Mg2Zn4Te3Se3 (space group R3), Se vacancy, in the growth that favours it most by ML-r2SCAN+rVV10 with HSE06 band edges (remark: further charges may be stable) -> formation energy with the Fermi level at midgap 2.18 eV
LiBeP (space group P4/nmm), Yb on Li's site, in the growth that favours it most by ML-r2SCAN with HSE06 band edges (remark: further charges may be stable) -> formation energy with the Fermi level at midgap 0.96 eV
Cd2BaSe2S (space group Cmc21), Cd on Ba's site, in the growth that favours it most by ML-r2SCAN+rVV10 with HSE06 band edges (remark: further charges may be stable) -> formation energy with the Fermi level at midgap 0.72 eV
ordered Hg₀.₅Cd₀.₅BeS₂ (space group P-4m2), N_{S} by an ML model of the study of a defect (r2SCAN, against HSE06's band edges, with one trapped carrier's self-interaction removed) (remark: further charges may be stable) -> ΔHf of the defect at EF = E_VBM + Eg/2 in its most favorable growth limit 2.96 eV
ScInS₃ (space group Cmc2₁), Hᵢ, in the growth that favours it most by ML-r2SCAN+rVV10 with HSE06 band edges (remark: further charges may be stable) -> formation energy with the Fermi level at midgap 1.26 eV
NaGeNbO₅ (space group P2₁/c), Gaᵢ, in the growth that favours it most by ML-r2SCAN with HSE06 band edges (remark: further charges may be stable) -> formation energy with the Fermi level at midgap -0.37 eV
In₂TeS₂ (space group I4₁md), Sᵢ, in the growth that favours it most by ML-r2SCAN with HSE06 band edges (remark: further charges may be stable) -> formation energy with the Fermi level at midgap 0.81 eV
Na₄Zn₅Cu₆Sn₅S₂₀ (space group Ima2), V_{S}, in the growth that favours it most by ML-r2SCAN with HSE06 band edges (remark: further charges may be stable) -> formation energy with the Fermi level at midgap 0.99 eV
gadolinium pyrosilicate (Gd₂Si₂O₇) (space group Fd-3m), V_{Gd}, in the growth that favours it most by ML-r2SCAN with HSE06 band edges (remark: further charges may be stable) -> formation energy with the Fermi level at midgap -0.03 eV
K₂Na₄Be₂O₅ (space group P4₂/mnm), V_{Be}, in the growth that favours it most by ML-r2SCAN with HSE06 band edges (remark: further charges may be stable) -> formation energy with the Fermi level at midgap 1.51 eV
RbYGeS3 (space group P21/m), Y vacancy, in the growth that favours it most by ML-r2SCAN with HSE06 band edges (remark: further charges may be stable) -> formation energy with the Fermi level at midgap 1.83 eV
ordered MoSe₀.₅S₁.₅ (space group P3m1), N_{S}, in the growth that favours it most by ML-r2SCAN+rVV10 with HSE06 band edges (remark: further charges may be stable) -> formation energy with the Fermi level at midgap 1.14 eV
MgAl2GeN4 (space group Pc), O on N's site, in the growth that favours it most by ML-r2SCAN with HSE06 band edges (remark: further charges may be stable) -> formation energy with the Fermi level at midgap 1.11 eV
strontium titanate (SrTiO₃) (space group Pm-3m), Hᵢ by an ML model of the study of a defect (r2SCAN, against HSE06's band edges) (remark: further charges may be stable) -> ΔHf of the defect at EF = E_VBM + Eg/2 in its most favorable growth limit 0.45 eV
Cu2HgGeSeS3 (space group Cm), F on Se's site, in the growth that favours it most by ML-r2SCAN with HSE06 band edges (remark: further charges may be stable) -> formation energy with the Fermi level at midgap 0.83 eV
Bi₂TeS₂ (space group R3m), Sᵢ, in the growth that favours it most by ML-r2SCAN+rVV10 with HSE06 band edges (remark: further charges may be stable) -> formation energy with the Fermi level at midgap 1.22 eV